Calculated results with some random noise added

formula & space group & system & theory & transition level below conduction band (+2/0) [eV] \\
\hline
hafnium(IV) oxide (HfO$_{2}$) & Pca2$_{1}$, no. 29 & oxygen self-interstitial paired with the oxygen self-interstitial & approximate hybrid DFT (HSE06) & 5.53 \\